# Output of a DFT surrogate for real and hypothetical materials

Crystal  Functional  Remark  Barrier height ΦBn [eV]
Si (111) contacted by Ru2P  ML-r2SCAN with HSE06 band edges  this method failed a lab check  0.51
GaAs (110) contacted by Sc3Si5  ML-r2SCAN with HSE06 band edges  this method failed a lab check  0.47